# Approximate values from a learned model for real and hypothetical materials (not simulated directly)

Os-doped Mo at 650 K
functional: ML-r²SCAN
free energy of segregation to grain boundaries: -0.89 eV

C40H24N6O8Zn2 (P-1), (10-1) surface, from the bulk band edges
functional: ML-HSE06
ionization energy: 6.47 eV

Hf₂Th₂GaO (Pnma)
functional: ML-r²SCAN
estimated band gap: 0.00 eV

(SiO₂)₀.₇₆₅(Ta₂O₅)₀.₁₃₆(La₂O₃)₀.₀₉₉ glass
functional: ML-r²SCAN
remark: a learned potential made the glass
formation energy: -3.06 eV/atom

MgV₂O₅ (Cmcm), at 300 K
functional: ML-r2SCAN+U
isotopically pure lattice thermal conductivity: 6.4 W/(m K)

amorphous Ge35Sb18Se47
functional: ML-r2SCAN+rVV10
remark: a learned potential made the glass
density: 5.00 g/cm³

Co in Pt at 750 K
functional: ML-r²SCAN
free energy of segregation to grain boundaries: 0.05 eV

Fd-3m Si(100) on Cc Ga2Se3(010)
functional: ML-r2SCAN+rVV10 with HSE06 band edges
valence offset (film less substrate): 0.78 eV

Sr₇Ni₆ (P6₃/m)
functional: ML-r²SCAN
bulk modulus: 28.1 GPa

interface of AgTaO₃ with KNbO₃ on NaNbO₃(001)
functional: an ML model of a dielectric-dependent hybrid+SOC
remark: this method failed a lab check
electron barrier from the first layer into the second: -0.90 eV

monolayer SnSe on VS2
functional: ML-r2SCAN+rVV10 with HSE06 band edges
remark: this method failed a lab check
electron barrier: 1.51 eV

SrAl₂GeO₆ (P2₁/c)
functional: ML-r²SCAN
estimated band gap: 4.47 eV

Ba(110) on Sr-ended SrHfO3(101) (orthorhombic perovskite structure)
functional: ML-r2SCAN+rVV10
remark: this method failed a lab check
work of separation: 0.88 J/m²

Cd2Cr3AlS8 (P4332), (210) surface
functional: ML-r²SCAN
surface energy: 0.89 J/m²

MgHfWN₄(1 0 3) slab (P4₁22)
functional: ML-r²SCAN
surface energy: 1.78 J/m²

AuGa₂ on a Si(001) substrate
functional: ML-r2SCAN with HSE06 band edges
remark: this method failed a lab check
electron barrier: 0.69 eV

Ta2Zn5Pt8 (C2/m)
functional: ML-r²SCAN
plasma frequency: 3.67 eV

SrBeSbH (P3m1)
functional: ML-HSE06
estimated band gap: 1.92 eV

BaHf on a-SiO₂
functional: ML-r²SCAN
remark: a learned potential made the glass; this method failed a lab check
effective work function: 2.79 eV

ZrIr2 on ZnO(10-10)
functional: ML-r2SCAN with HSE06 band edges
remark: this method failed a lab check
electron barrier: -0.27 eV

interface of AgNbO₃ with PbHfO₃ on PrScO₃(001)
functional: an ML model of a dielectric-dependent hybrid+SOC
remark: this method failed a lab check
electron barrier from the first layer into the second: 1.14 eV

GaZrN₂ (R3̄m)
functional: ML-r²SCAN
shear modulus: 90 GPa

Ta₂Al₄In₂Ni₇Pt₂ (F4̄3m)
functional: ML-r²SCAN
estimated band gap: 0.00 eV

Li₂NiO₂ (P3̄m1)
functional: ML-r2SCAN+U
estimated band gap: 4.09 eV

LiTl₂In₃F₁₂ (C2)
functional: ML-r²SCAN
static dielectric constant: 12.6

NaBTiO₄ (Pbcm)
functional: ML-HSE06
estimated band gap: 4.27 eV

CoO-terminated PtCoO₂(011̄1) with a W(110) overlayer
functional: ML-r2SCAN+rVV10
remark: this method failed a lab check
work of separation: 3.87 J/m²

Ba₂GaSiP (P2₁/m), Ga_Ba defect
functional: ML-r2SCAN+rVV10 with HSE06 band edges
remark: further charges may be stable
transition level above valence band (+1/0): 0.32 eV

BaYAuSe₃ (Cmcm)
functional: ML-r2SCAN+rVV10
electron effective mass: 0.73 electron masses

InTa on a-Al₂O₃
functional: ML-r²SCAN
remark: a learned potential made the glass
unrelaxed work of separation: 0.55 J/m²

Ga₃AsPd₉Se₁₆N₃ (P3̄m1)
functional: ML-r²SCAN
formation energy: -0.32 eV per atom

Ca₂CrO₃F (Pmm2), at 300 K
functional: ML-r²SCAN
isotopically pure lattice thermal conductivity: 5.0 W/(m K)